compound  symmetry  case  method  remark  result
monolayer MoSSe (S side down)/Ru(10$\bar{1}$1) interface  -  -  ML-r2SCAN+rVV10  -  unrelaxed work of adhesion 1.8 J m⁻²
SrPdIrP$_{2}$  #119  -  ML-r2SCAN  -  plasma energy ħω_p 4.1 eV
HfPdSi  #129  -  ML-r2SCAN  -  plasma energy ħω_p 2.2 eV
ScMoZn  #189  -  ML-r2SCAN  -  shear elastic modulus 49 GPa
TiO$_{2}$(101) [I4$_{1}$/amd]/rhombohedral Pt$_{3}$Te$_{4}$(0001) interface  -  -  ML-r2SCAN+rVV10  this method failed a lab check  interface separation energy 0.4 J m⁻²
Al$_{3}$O$_{3}$(BO$_{3}$)  #6  Na interstitial (Na$_{i}$)  an ML model of the study of a defect (r2SCAN, against HSE06's band edges)  further charges may be stable  defect formation energy for a midgap Fermi level, minimized over the allowed atomic chemical potentials -0.1 eV
LaTi$_{2}$AlPd$_{6}$  #123  -  ML-r2SCAN  -  estimated energy band gap 0.0 eV
C14 ScRu$_{2}$  -  -  ML-r2SCAN  -  room-temperature resistivity 70 μΩ cm
monolayer GaTe/Ni(111) interface  -  -  ML-r2SCAN+rVV10 with HSE06 band edges  this method failed a lab check  n-type SBH 0.7 eV
Ge–In$_{0.125}$Ga$_{0.875}$As$_{0.75}$P$_{0.25}$ heterointerface on a (001) GaAs substrate  -  -  ML-HSE06 + SOC  this method failed a lab check  barrier height for holes going from the first layer to the second layer 0.6 eV
LaMnO$_{3}$(0001) slab  #148  -  an ML model of the study of adsorption in HSE06 (starting from r2SCAN's structures)  -  adsorption energy E$_{ads}$ of CO calculated with the HSE06 hybrid functional -0.4 eV
Cu$_{2}$Al$_{2}$Te$_{3}$S  #5  substitutional Mg impurity at the Al site (Mg$_{Al}$)  ML-DD-RSH-CAM  further charges may be stable  trap level E$_{t}$ − E$_{v}$ (0/-) 0.1 eV
C12H20Cl2AgN4O12  P-1  -  ML-r2SCAN+rVV10  -  estimated energy band gap 1.6 eV
MnTe$_{2}$(011) slab  #58  -  ML-r2SCAN  -  surface energy γ 0.3 J m⁻²
MgSiAs$_{2}$  #33  As on the Si site (As$_{Si}$)  ML-HSE06  further charges may be stable  trap level E$_{t}$ − E$_{v}$ (+/0) 1.1 eV
SiGe(110) contacted by TiNi$_{2}$Ga  -  -  ML-r2SCAN  -  interface energy per unit area 0.5 J m⁻²